Ni5PdPt6 [Cmmm] by ML-DFT-r2SCAN -> density of states at the Fermi level 0.94 per eV per atom
trigonal WBiAgO6 [P-31c] by ML-DFT-r2SCAN -> density of states at the Fermi level 0.111 per eV per atom
orthorhombic SnZnAg2Sr [Imm2] by ML-DFT-r2SCAN -> density of states at the Fermi level 0.382 per eV per atom
Ca3Ni3As2 [R-3] by ML-DFT-r2SCAN -> density of states at the Fermi level 0.362 per eV per atom